Output of a DFT surrogate for possibly hypothetical materials (not first-principles results):

Within ML-HSE06, orthorhombic AsSnTi (Pmma) is found to have an estimated VBM–CBM gap of 0.00 eV. Within ML-r2SCAN, a neutral Ag vacancy defect in orthorhombic Ag2Ba5OPd (Cmc21) (Ag-rich) is found to have an E_f of 0.46 eV. Within ML-r2SCAN+rVV10, tetragonal Al2Te5 (I4/m) (at 300 K) is found to have a monoisotopic lattice thermal conductivity of 3.6 W/mK. Within ML-r2SCAN, tetragonal Ba2CuO7Ti2 (P-421m) (remark: without LO-TO splitting) is found to have an ω_max(Γ) of 819 cm⁻¹. Within ML-r2SCAN+rVV10 with HSE06 band edges, Fm-3m Cs2PbCl6(110) on R-3m Bi2Te3(0001) is found to have a VBO (Cs2PbCl6 − Bi2Te3) of -2.38 eV. A neutral Br vacancy in Cs5U2Se4BrCl8 (Fdd2) (Br-rich) was studied in ML-r2SCAN+rVV10, where its E_f equals 2.71 eV. Within ML-HSE06+SOC, GaAs/Hg0.25Zn0.5Mg0.25S on Al0.375Ga0.625As(001) (remark: this method failed a lab check) is found to have a VBO (GaAs − Hg0.25Zn0.5Mg0.25S) of 1.37 eV. tetragonal MoNbRh6Ru4Sc4 (P4/mmm) was studied in ML-r2SCAN, where its compression modulus equals 207 GPa. Within ML-r2SCAN, a RhGa contact to SiGe(110) is found to have an interfacial energy of 0.52 J/m2. Within ML-r2SCAN, amorphous Y48Si35Al17 oxide (remark: a learned potential made the glass) is found to have an energy of formation per atom of -3.40 eV/atom. trigonal Ba3IrO9Sc2 (P-3m1) was studied in ML-r2SCAN, with HSE06's ε∞, where its static relative permittivity equals 28.1. monoclinic CrLiO4V (P21/m) was studied in ML-r2SCAN+U, where its estimated VBM–CBM gap equals 1.24 eV.